Surrogate-model predictions

formula  functional  work of separation [J m-2]
orthorhombic Sr3As4 (010)/B1 MgO (100) interface  ML-r²SCAN+rVV10  0.44
hexagonal Co (0001)/orthorhombic TiSi (210) interface  ML-r²SCAN+rVV10  3.88